Estimates, from a fitted model

# ML-estimated electrical resistivity [μΩ cm]; ML-estimated Young modulus [GPa]; ML-estimated bulk modulus B [GPa]; ML-estimated Debye temperature [K]; ML-estimated volume per atom [Å³]
TmRh2B2C = 55, 165, 216, 340, 11.95
cubic Sn0.75Al0.25Pt (No. 198) = 38, 128, 154, 230, 18.03
HoRh2As2 = 60, 140, 136, 290, 17.08
Ta0.5Mo0.5 (Im-3m) = 6.8, 230, 230, 320, 16.65
Mg2Os2Al7 = 100, 171, 121, 410, 16.10
MgPd5As = 19, 151, 140, 290, 15.39
Mg3W2 = 63, 132, 105, 320, 18.61
CeSnAl3 = 51, 92, 74, 290, 22.1